Machine-learning estimates, not calculations

Q: What does ML-predicted r2SCAN+rVV10 give for BaSnO3(110) [Pm-3m] covered by Ir(100) [Fm-3m] (remark: this method failed a lab check: work of separation)?
A: The ideal work of separation is 2.24 J/m².

Task: estimate the ML-predicted r2SCAN+rVV10 result for P4/mcc TaTe4(110) on Pbam Ca2SnO4(101) (remark: this method failed a lab check: work of separation).
Answer: ideal work of separation 0.5 J/m²

Q: What does ML-predicted r2SCAN+rVV10 give for GaP(110) [F-43m] covered by WS2(0001) [P63/mmc]?
A: The ideal work of separation is 0.26 J/m².

Task: estimate the ML-predicted r2SCAN+rVV10 result for Rb2S(110) [Fm-3m] covered by Ta(100) [Im-3m] (remark: this method failed a lab check: work of separation).
Answer: ideal work of separation 0.87 J/m²

Q: What does ML-predicted r2SCAN+rVV10 give for Fm-3m K2Te(110) on Fm-3m RbBr(100)?
A: The ideal work of separation is 0.21 J/m².

Q: What does ML-predicted r2SCAN+rVV10 give for C(100) [Fd-3m] covered by NbN(10-12) [P-6m2] (remark: this method failed a lab check: work of separation)?
A: The ideal work of separation is 5.87 J/m².

Task: estimate the ML-predicted r2SCAN+rVV10 result for Li3Sb(100) [Fm-3m] covered by Cu(100) [Fm-3m] (remark: this method failed a lab check: work of separation).
Answer: ideal work of separation 1.56 J/m²

Q: What does ML-predicted r2SCAN+rVV10 give for BaSnO3(110) [Pm-3m] covered by HgCdTe2(100) [P-4m2] [zincblende (110)]?
A: The ideal work of separation is 0.63 J/m².

Q: What does ML-predicted r2SCAN+rVV10 give for Pm-3m VRh3(110) on Fm-3m LiBr(100) (remark: this method failed a lab check: work of separation)?
A: The ideal work of separation is 0.86 J/m².

Q: What does ML-predicted r2SCAN+rVV10 give for Cu2MgSiS4(010) [Pmn21] covered by NdTe(100) [Fm-3m] (remark: this method failed a lab check: work of separation)?
A: The ideal work of separation is 0.56 J/m².

Q: What does ML-predicted r2SCAN+rVV10 give for Cd(10-10) [P63/mmc] covered by ZrTe2(0001) [P-3m1]?
A: The ideal work of separation is 0.58 J/m².

Q: What does ML-predicted r2SCAN+rVV10 give for Sr3V2O8(0001) [R-3m] covered by Nb4AlC3(0001) [P63/mmc] (remark: this method failed a lab check: work of separation)?
A: The ideal work of separation is 0.99 J/m².